ML-DFT (r2SCAN) gives a (2 1 1)-oriented MgWB4 surface [Pbam, No. 55] a predicted gap at face of 0.00 eV. ML-DFT (r2SCAN) predicts that the (010) surface of Y2Cu2O5 [Pna21] has a predicted gap at face of 0.43 eV. ML-DFT (r2SCAN) predicts that a (2 1 0)-oriented K2Mn3Se4 surface [P41, No. 76] has a predicted gap at face of 1.60 eV. ML-r2SCAN+rVV10 gives a (1 0 0)-oriented C4Li7N8NaO3 surface [P-1, No. 2] a predicted gap at face of 3.97 eV. ML-r2SCAN+U predicts that a (0001)-oriented Y2Sc4Se3O6 surface [P-3m1, No. 164] has a predicted gap at face of 1.74 eV. ML-DFT (r2SCAN) gives a (1 1 0)-oriented barium sulfide surface [Fm-3m, No. 225] a predicted gap at face of 2.07 eV. ML-DFT (r2SCAN) predicts that a (0 0 1)-oriented BaIr2O5 surface [Pnma, No. 62] has a predicted gap at face of 0.15 eV. ML-DFT (r2SCAN) gives the (100) surface of CuTi(VO4)2 [P21/m] a predicted gap at face of 1.10 eV. ML-r2SCAN+rVV10 gives a (1 0 0)-oriented Ba2BiScS5 surface [Pnma, No. 62] a predicted gap at face of 1.94 eV. ML-r2SCAN+U predicts that a (2 0 -1)-oriented Tl2Mn3O4 surface [C2/c, No. 15] has a predicted gap at face of 0.72 eV. ML-r2SCAN+U gives a (3 1 0)-oriented Ca2Sn3O8 surface [C2/m, No. 12] a predicted gap at face of 2.59 eV. ML-r2SCAN+rVV10 gives a (0 1 0)-oriented Al6Cd3Cu6Te13Se2 surface [C2/c, No. 15] a predicted gap at face of 1.01 eV. ML-r2SCAN+rVV10 predicts that a (10-10)-oriented NaYTe2 surface [P63/mmc, No. 194] has a predicted gap at face of 1.46 eV. ML-r2SCAN+U gives the (111) surface of SrFe2O6 [C2/m] a predicted gap at face of 1.05 eV. ML-DFT (r2SCAN) predicts that a (0 1 0)-oriented Na2CoGeS4 surface [Pc, No. 7] has a predicted gap at face of 1.50 eV. ML-DFT (r2SCAN) predicts that a (0 0 1)-oriented Tb2SnO5 surface [Pnma, No. 62] (remark: 4f levels left out) has a predicted gap at face of 2.71 eV.